Properties predicted by machine learning for real and hypothetical materials (not first-principles results).

* (Al2O3)0.331(TiO2)0.592(Ga2O3)0.077 glass: ML-HSE06 hybrid DFT (remark: a learned potential made the glass) predicted energy gap including band tails 4.25 eV
* amorphous Si₃₀.₅Sc₃.₄O₆₆.₁: ML-HSE06 hybrid DFT (remark: a learned potential made the glass) predicted energy gap including band tails 6.09 eV